Surrogate-model predictions

When P21/m TaS3(10-2) on Pm-3n Mo3Ge(100) is calculated with estimated r²SCAN+rVV10, the ideal work of separation is 2.34 J/m².
We ran estimated r²SCAN+rVV10 on PdCu3(100)/WC(10-11) and found that its ideal work of separation is 3.77 J/m².
When InSe(0001) [P6_3/mmc]/YCuS2(001) is calculated with estimated r²SCAN+rVV10, the ideal work of separation is 0.3 J/m².
We ran estimated r²SCAN+rVV10 on P-31m BaSb2O6(10-12) on Fm-3m NaCl(100) and found that its ideal work of separation is 0.55 J/m².